Estimates for ideal, clean interfaces

CuAu(101) on top of rock salt-structured HfN(001)
functional: ML-r2SCAN+rVV10
remark: this method has passed no lab check, and failed one on pairs that react
work of separation: 2.74 J m⁻²

rock-salt LiF(100)/cubic ScF3(100) stack
functional: ML-r2SCAN+rVV10
work of separation: 0.24 J m⁻²

tetragonal Sn(100)/monoclinic MoO2(100) stack
functional: ML-r2SCAN+rVV10
work of separation: 0.79 J m⁻²

fcc Au(111)/anti-ThCr2Si2-type Gd2BiO2(101) stack
functional: ML-r2SCAN+rVV10
work of separation: 1.26 J m⁻²

tetragonal CoGa3(111)/hexagonal Li3As(10-10) stack
functional: ML-r2SCAN+rVV10
remark: this method failed a lab check: work of separation
work of separation: 1.09 J m⁻²

Os(0001) on top of rhombohedral MoB2-structured MoB2(01−12)
functional: ML-r2SCAN+rVV10
remark: this method has passed no lab check, and failed one on pairs that react
work of separation: 4.07 J m⁻²

pyrite-type PdSb2(111)/hexagonal TiB2(0001) stack
functional: ML-r2SCAN+rVV10
work of separation: 3.72 J m⁻²

P4/nmm HfSiS(001) on Pm-3m HfRu(100)
functional: ML-r2SCAN+rVV10
work of separation: 2.53 J m⁻²

Fd-3m LuRh2(110) on P-3m1 Rb2PtC2(10-10)
functional: ML-r2SCAN+rVV10
remark: this method failed a lab check: work of separation
work of separation: 0.76 J m⁻²

P6/mmm TiB2(0001) on P21/c Co2Al9(101)
functional: ML-r2SCAN+rVV10
work of separation: 4.52 J m⁻²

Pmmn TaNi3(010) on R-3m PtCoO2(11-20)
functional: ML-r2SCAN+rVV10
work of separation: 3.6 J m⁻²

cubic TlBr(110)/monoclinic LaNbO4(110) stack
functional: ML-r2SCAN+rVV10
work of separation: 0.67 J m⁻²

tetragonal BaNb4O6(100)/cubic CaS(100) stack
functional: ML-r2SCAN+rVV10
remark: this method failed a lab check: work of separation
work of separation: 1.25 J m⁻²

F-43m ZnSe(100) on Pm-3m RbAu(110)
functional: ML-r2SCAN+rVV10
work of separation: 0.82 J m⁻²

Pnnm FeP2(101) on Pm-3m LaAlO3(110)
functional: ML-r2SCAN+rVV10
work of separation: 1.39 J m⁻²

Sc(0001) on top of β-YF3-structured YF3(001)
functional: ML-r2SCAN+rVV10
remark: this method failed a lab check: a work of adhesion's change between two substrates
work of separation: 1.4 J m⁻²

Cmce CoGe2(111) on Pm-3m MgAu(110)
functional: ML-r2SCAN+rVV10
work of separation: 1.8 J m⁻²

rhombohedral CaGa2As2(11-20)/tetragonal Nd2O2Te(103) stack
functional: ML-r2SCAN+rVV10
work of separation: 0.82 J m⁻²

tetragonal ZnSnAs2(100)/tetragonal ZnSnP2(100) stack
functional: ML-r2SCAN+rVV10
work of separation: 1.71 J m⁻²

R-3m GeSb2Te4(0001) on Fm-3m CaF2(110)
functional: ML-r2SCAN+rVV10
work of separation: 0.26 J m⁻²

zinc-blende ZnTe(110)/orthorhombic Zn2SnO4(100) [spinel (110)] stack
functional: ML-r2SCAN+rVV10
work of separation: 0.98 J m⁻²

I4/mcm Zr2Ni(110) on P6/mmm ZrB2(0001)
functional: ML-r2SCAN+rVV10
work of separation: 7.36 J m⁻²

cubic AlP(111)A/rhombohedral BiI3(0001) stack
functional: ML-r2SCAN+rVV10
work of separation: 0.39 J m⁻²

α2-Ti3Al(10-10)/cubic YSe(100) stack
functional: ML-r2SCAN+rVV10
work of separation: 1.93 J m⁻²

Zn(0001) on RhSi(110) (FeSi structure)
functional: ML-r2SCAN+rVV10
remark: this method has passed no lab check, and failed one on pairs that react
work of separation: 1.92 J m⁻²

trigonal MgBe2N2(10-11)/cubic C(100) stack
functional: ML-r2SCAN+rVV10
work of separation: 2.11 J m⁻²

hexagonal NiAs(10-10)/rhombohedral AlF3(10-14) stack
functional: ML-r2SCAN+rVV10
remark: this method failed a lab check: work of separation
work of separation: 0.25 J m⁻²

fcc Th(100)/hexagonal WC(10-10) stack
functional: ML-r2SCAN+rVV10
work of separation: 3.95 J m⁻²

Ag(111) on top of rock salt-structured ZrC(110)
functional: ML-r2SCAN+rVV10
remark: this method has passed no lab check, and failed one on pairs that react
work of separation: 2.59 J m⁻²

Fm-3m Cs2PtCl6(110) on P-4m2 AlInAs2(112) [zincblende (110)]
functional: ML-r2SCAN+rVV10
work of separation: 0.26 J m⁻²

P63/mmc MnSb(10-10) on Pmmn CuTe(001)
functional: ML-r2SCAN+rVV10
work of separation: 0.35 J m⁻²

orthorhombic In4Te3(010)/antiperovskite Na3OCl(100) stack
functional: ML-r2SCAN+rVV10
work of separation: 0.45 J m⁻²